# Predictions of a model fitted to DFT (not calculations)

crystal, space group, method, result
Pt2Bi (0001) surface, P6_3/mmc, ML-RPBE, ΔE_O (RPBE) 1.79 eV
LaGdCo5Ni5Ge4, Immm, ML-r2SCAN, ΔEf -0.34 eV per atom